Note: every value here is a machine-learned estimate of the named method's result; none was calculated or measured. Some random noise has been added.

The segregation energy (energy change on moving the dopant from inside the semiconductor to its most stable interface site) obtained with ML-predicted r²SCAN for the Ga (α-gallium)/Si (111) interface with one Al atom in place of a host Si atom (remark: an idealized interface) is -0.5 eV.
For one C atom in place of a host Si atom at the interface of Si (111) with an overlayer of ScNi2Ga (remark: an idealized interface), ML-predicted r²SCAN gives the minimum segregation energy (interface minus semiconductor interior, at the most favourable site) as -0.48 eV.
The entry for Zn occupying one Si site at the Si (110) face beneath a layer of Lu (remark: an idealized interface) records the ML-predicted r²SCAN best-site segregation energy as -2.1 eV.
Evaluating the segregation energy (negative when the best interface site is more stable than a site inside the semiconductor) for the TiAl2/Si (111) interface with one P atom in place of a host Si atom (remark: an idealized interface) with ML-predicted r²SCAN gives about -0.6 eV.
